# Neural-network predictions for known or invented materials (not calculations)

Compound & Symmetry & Theory & Electron band mass [m₀] \\
\hline
AgLiZrO3 & Cmcm & ML-DFT-r2SCAN & 0.7 \\
K2Co3S4 & Ibam & ML-DFT-r2SCAN & 4 \\
Ga2S3 & R-3m & ML-r2SCAN+rVV10 & 0.3 \\
Fe3NbO7 & C2221 & ML-HSE06 with spin-orbit coupling where it matters, over all directions & 3 \\
Rb2Lu3IrO6F5 & C2/m & ML-DFT-r2SCAN & 7 \\
Ca2Ga2SeS4 & P-3m1 & ML-DFT-r2SCAN & 0.20 \\
RbNaBe3O4 & Cm & ML-DFT-r2SCAN & 0.5 \\
SrZrSi2O7 & P21/c & ML-r2SCAN+rVV10 & 8 \\
Na2Zn7Sn2As8 & Pmmn & ML-r2SCAN+rVV10 & 0.13 \\
Er6Cr2Se3O9 & P-1 & ML-DFT-r2SCAN & 3 \\
IrAsTe & P213 & ML-HSE06 with spin-orbit coupling where it matters, over all directions & 0.7 \\
MgZn4O8 & C2 & ML-r2SCAN+U & 0.9 \\
Rb3VMoBr9 & P4/mmm & ML-r2SCAN+U+rVV10 & 4 \\
YAsSe3 & P21/m & ML-HSE06+SOC & 0.4 \\
Ca3EuN2I2 & Pm & ML-DFT-r2SCAN & 0.7 \\
PbMn2Cl6 & P-31m & ML-r2SCAN+U+rVV10 & 1.7 \\